Machine-learning estimates, not calculations

4H-SiC, complex of an extra N atom between lattice sites and the Ti_C substitutional defect at nearest-neighbour separation
functional: surrogate HSE06
energy lowering upon pairing, Ti_C(+1) + N_i(+1) → Ti_C–N_i(+2): 1.2 eV